All results below come from a machine-learned surrogate that estimates what the named method would give; none is a calculation or measurement. Some random noise has been added.

What does ML-estimated HSE06 give for the attachment energy (one extra neutral interstitial joining a neutral cluster, positive if bound) of the Al interstitial added to a single SeV defect in Si-I? 5.4 eV.
Question: For the amorphous Sc₀.₉Al₀.₁O₁.₅/Si(100) heterointerface hosting one Ru atom in an interstitial position (remark: an idealized interface; a learned potential made the glass), what is the minimum segregation energy (interface minus semiconductor interior, at the most favourable site) in ML-estimated r2SCAN? Answer: -0.72 eV.
ML-estimated HSE06 predicts the association energy (neutral pair from neutral constituents, > 0 is attractive) for F_N-Co_i in hexagonal boron nitride to be about 4.0 eV.
Modelling substitutional Sn on the Te site directly beside one Li atom adsorbed on the sheet in single-layer MoTe₂ with ML-estimated HSE06, one finds that the binding energy (cost of moving the two defects far apart, all species neutral) is 1.44 eV.
For reference, the ML-estimated r2SCAN segregation energy (final minus initial energy as the dopant leaves the semiconductor interior for the best interface site) for a single C atom replacing Ge at the Ge(100) face beneath a layer of amorphous Ga₂O₃ (remark: an idealized interface; a learned potential made the glass) is -1.22 eV.
Our ML-estimated HSE06 estimate of the binding energy for neutral defects (positive if bound) for Scᵢ–Pd_Mo in 2H-molybdenum disulphide is about 2.15 eV.
Note on a pair made of vanadium replacing Ge and Pd at an interstitial site in zinc-blende SiGe (compositionally ordered alloy): complex binding energy for neutral pair from neutral constituents (> 0 is attractive) with ML-estimated HSE06 is 0.95 eV.
[ML-estimated r2SCAN] The relaxed work of separation (cost per unit area of detaching the film, with the impurity on the more favourable face) for Pt₃Sn(111) bonded to AlF₃(011̄2) with 7.6 atoms/nm² of C in between (remark: not checked against measurements) is 0.27 J/m2.
